Predictions of a model fitted to DFT for real and hypothetical materials (not first-principles results)

crystal  method  remark  E [GPa]
amorphous 37.6SnO2·17.6In2O3·27.1HfO2·17.6SiO2  ML-r2SCAN+rVV10  a learned potential made the glass  114